# Properties predicted by machine learning for real and hypothetical materials

monoclinic zinc molybdenum oxide [No. 15]; ML-r2SCANh; εs: 11.6
orthorhombic Ho9In2GaO18 (holmium indium gallium oxide) [No. 36]; ML-r2SCAN (remark: 4f levels left out); estimated bandgap: 3.32 eV
amorphous Si0.95Ba0.05O1.418N0.355; ML-r2SCAN with HSE06's shift (remark: a learned potential made the glass; this method failed a lab check); estimated Eg (Tauc): 5.67 eV
triclinic Na3ScVInS7 [No. 2], (011) facet; ML-r2SCAN; surface energy σ: 0.30 J/m2